Machine-learning estimates, not calculations

Calculations on cubic ScPt(110) on top of trigonal CaZn2As2(10-11) with ML-predicted r2SCAN+rVV10 (remark: this method failed a lab check: work of separation) yield a work of separation of 1.27 J/m².
Calculations on cubic Ra(110) on top of trigonal Er2O2Se(01-11) with ML-predicted r2SCAN+rVV10 (remark: this method failed a lab check: work of separation) yield a work of separation of 1.04 J/m².
Calculations on tetragonal TiAl3(101) on top of cubic LaPb3(110) with ML-predicted r2SCAN+rVV10 yield a work of separation of 1.94 J/m².
With ML-predicted r2SCAN+rVV10, we obtain for tetragonal Ba2Nb5O9(001) on top of hexagonal Os(10-10) a work of separation of 2.61 J/m².
Calculations on orthorhombic PtSi(101) on top of hexagonal Ti2AlC(0001) with ML-predicted r2SCAN+rVV10 yield a work of separation of 4.51 J/m².
With ML-predicted r2SCAN+rVV10, we obtain for cubic Co2MnGa(110) on top of cubic Ag(111) a work of separation of 2.63 J/m².
Calculations on orthorhombic Sr2Ta2O7(010) on top of cubic Co3O4(110) with ML-predicted r2SCAN+rVV10 yield a work of separation of 1.32 J/m².
With ML-predicted r2SCAN+rVV10, we obtain for orthorhombic ZrGe2(010) on top of tetragonal HfO2(001) (remark: this method failed a lab check: work of separation) a work of separation of 1.43 J/m².
With ML-predicted r2SCAN+rVV10, we obtain for tetragonal In(101) on top of tetragonal Ta2B(001) a work of separation of 2.68 J/m².
Calculations on F-43m LuNiSb(110) on P-43m Cu3TaTe4(110) with ML-predicted r2SCAN+rVV10 yield a work of separation of 1.17 J/m².
Calculations on hexagonal NbN(10-10) on top of hexagonal Nb2GaC(10-10) with ML-predicted r2SCAN+rVV10 yield a work of separation of 1.91 J/m².
With ML-predicted r2SCAN+rVV10, we obtain for orthorhombic Ru4Si3(001) on top of monoclinic Cu2SiSe3(010) (remark: this method failed a lab check: work of separation) a work of separation of 2.36 J/m².
Calculations on orthorhombic Pd3S(001) on top of tetragonal Ta2Se(001) with ML-predicted r2SCAN+rVV10 yield a work of separation of 1.2 J/m².
Calculations on cubic ThTe(100) on top of orthorhombic CaZrO3(001) with ML-predicted r2SCAN+rVV10 (remark: this method failed a lab check: work of separation) yield a work of separation of 2.09 J/m².
With ML-predicted r2SCAN+rVV10, we obtain for tetragonal In(110) on top of tetragonal BPO4(100) (remark: this method failed a lab check: work of separation) a work of separation of 0.28 J/m².
Calculations on tetragonal SrMoO4(001) on top of tetragonal Cu2ZnSnS4(100) with ML-predicted r2SCAN+rVV10 yield a work of separation of 0.44 J/m².
Calculations on hexagonal Ti2InN(0001) on top of cubic PbSe(100) with ML-predicted r2SCAN+rVV10 (remark: this method failed a lab check: work of separation) yield a work of separation of 3.13 J/m².
With ML-predicted r2SCAN+rVV10, we obtain for Pm-3m ZrIr3(100) on Fm-3m YN(100) (remark: this method failed a lab check: work of separation) a work of separation of 2.46 J/m².
With ML-predicted r2SCAN+rVV10, we obtain for trigonal Ta2N(10-10) on top of rhombohedral KBrO3(11-20) (remark: this method failed a lab check: work of separation) a work of separation of 4.98 J/m².
With ML-predicted r2SCAN+rVV10, we obtain for rhombohedral Y2C(0001) on top of cubic HoHg(100) a work of separation of 2.35 J/m².
Calculations on tetragonal YSi2(001) on top of cubic Cs(100) with ML-predicted r2SCAN+rVV10 yield a work of separation of 1.07 J/m².
With ML-predicted r2SCAN+rVV10, we obtain for tetragonal HfH2(101) on top of tetragonal Cu2WS4(001) (remark: this method failed a lab check: work of separation) a work of separation of 0.78 J/m².
Calculations on cubic YZn(110) on top of tetragonal CaWO4(001) with ML-predicted r2SCAN+rVV10 (remark: this method failed a lab check: work of separation) yield a work of separation of 1.23 J/m².
Calculations on P6/mmm YB2(11-20) on Fm-3m CaS(100) with ML-predicted r2SCAN+rVV10 (remark: this method failed a lab check: work of separation) yield a work of separation of 0.8 J/m².
With ML-predicted r2SCAN+rVV10, we obtain for cubic Ti3AlC(111) on top of hexagonal MoSe2(0001) (remark: this method failed a lab check: work of separation) a work of separation of 1.5 J/m².
Calculations on cubic SrPd2(100) on top of orthorhombic Ir2Si(010) with ML-predicted r2SCAN+rVV10 yield a work of separation of 2.9 J/m².
With ML-predicted r2SCAN+rVV10, we obtain for ZrO2(001) (baddeleyite structure) with a Ti(0001) overlayer (remark: this method failed a lab check: a work of adhesion's change between two substrates) a work of separation of 3.09 J/m².
Calculations on Fm-3m Th(111) on Fm-3m ScS(100) with ML-predicted r2SCAN+rVV10 yield a work of separation of 1.41 J/m².
With ML-predicted r2SCAN+rVV10, we obtain for F-43m BN(110) on Cmcm DyCl3(001) a work of separation of 0.27 J/m².
Calculations on tetragonal Ta2Si(112) on top of cubic Pd13Te3(111) with ML-predicted r2SCAN+rVV10 yield a work of separation of 4.76 J/m².
With ML-predicted r2SCAN+rVV10, we obtain for cubic Co2MnSi(211) on top of orthorhombic CaAg(010) a work of separation of 2.46 J/m².
With ML-predicted r2SCAN+rVV10, we obtain for tetragonal W2B(101) on top of cubic NiAl(111) a work of separation of 5.03 J/m².